Surrogate-model predictions

* Pm-3m TiRe(111) on P6/mmm LaZn5(10-10): ML-predicted r2SCAN+rVV10 work of separation 3.94 J/m²
* orthorhombic RuSb2(010) with a cubic Cu(111) overlayer: ML-predicted r2SCAN+rVV10 (remark: this method failed a lab check: work of separation) work of separation 1.94 J/m²
* monoclinic ScNbO4(010) with a cubic ScN(100) overlayer: ML-predicted r2SCAN+rVV10 work of separation 1.09 J/m²
* Fe(110) bonded to KCl(110): ML-predicted r2SCAN+rVV10 (remark: this method failed a lab check: a work of adhesion's change between two substrates) work of separation 0.63 J/m²